Machine-learning estimates, not calculations

An interstitial Cu atom as a nearest neighbour of Al occupying one Hf site in monoclinic HfO2 (P21/c) was studied in ML-HSE06 (remark: shallow levels aren't counted), where its E(0/-2) − E_VBM equals 5.15 eV.
The 1NN complex of a single Si atom replacing N with an interstitial K atom in beta-Si3N4 was studied in ML-predicted HSE06 (remark: shallow levels aren't counted), where its (+2/0) level measured from the valence band maximum equals 2.49 eV.
Within ML-predicted HSE06, substitutional Sb on the Si site adjacent to the Fe interstitial in alpha-quartz SiO2 (P3221) (remark: shallow levels aren't counted) is found to have a transition level above valence band (0/-1) of 5.55 eV.
Within ML-predicted HSE06, N on the O sublattice as a nearest neighbour of W substituting for Ga in β-Ga2O3 (C2/m) (remark: shallow levels aren't counted) is found to have a position of the +4/+2 level above the VBM of 0.54 eV.
Germanium substituting for silicon paired with sulfur in place of one silicon atom in 4H-SiC was studied in estimated HSE06 (remark: shallow levels aren't counted), where its ε(+1/0) − E_V equals 2.33 eV.
Within ML-estimated HSE06, Be on the Al sublattice with Fe occupying one Al site as its nearest neighbour in α-Al2O3 (remark: shallow levels aren't counted) is found to have a -1/-2 charge-state transition energy above the VBM of 4.77 eV.
Substitutional C on the O site as a nearest neighbour of a single Sc atom replacing Al in rhombohedral LaAlO3 was studied in estimated HSE06 (remark: shallow levels aren't counted), where its transition level above valence band (+6/+4) equals 1.86 eV.
Vanadium at an interstitial site neighboring a vacancy on the nitrogen sublattice in wurtzite gallium mononitride (P6$_{3}$mc) was studied in ML-estimated HSE06 hybrid DFT (remark: shallow levels aren't counted), where its ε(0/1+) − E$_{v}$ equals 2.56 eV.